trigonal GaLaO8Ta2 in #164 by ML-r2SCAN => Ranganathan–Ostoja-Starzewski anisotropy index 2.51
orthorhombic CoO4PbZn in #74 by ML-r2SCAN+U => estimated lowest direct bandgap 0.39 eV
Na4Zr3O8 in P2/c by ML-HSE06 => estimated lowest direct bandgap 5.77 eV
orthorhombic Au4Sb3 in #63 by ML-PBEsol => crystallographic density Dx 12.6 g cm⁻³
Li5La2CuSO6 in Pc by ML-r2SCAN => zero-point energy 61.8 meV atom⁻¹
NaAlF4(010)/WC(10-11) interface by ML-r2SCAN+rVV10 => closest atomic contact across the interface 2.32 angstrom
Hg3SiO2Cl6 in P-3m1 by ML-r2SCAN+rVV10 shifted to the HSE06 gap => refractive index at 589 nm 1.93
Au5OSe5 in C2/m by ML-r2SCAN => CIE 1976 lightness 69.6